| Compound | Theory | Remark | Barrier height Φ$_{Bn}$ [eV] |
|---|---|---|---|
| Ti$_3$Pt/InAlAs$_2$(001) interface | ML-r²SCAN with HSE06 band edges | this method failed a lab check | 0.52 |